{"formula": "Mg2Pd4AlSb", "sg": "#107", "xc": "ML-r2SCAN", "elastic shear modulus [GPa]": 36.3}
{"formula": "PbFCl-type lanthanum fluoride sulfide", "case": "300 K", "xc": "ML-r2SCAN", "κ_lat without phonon-isotope scattering [W/(m·K)]": 4.9}
{"formula": "TlSO2F", "sg": "#11", "xc": "ML-r²SCAN+rVV10", "electron effective mass m* [m_0]": 1.19}
{"formula": "largely disordered Ba3Al on amorphous Al2O3", "xc": "ML-r2SCAN", "remark": "a learned potential made the glass", "work per unit area to separate the interface without relaxation [J/m2]": 2.70}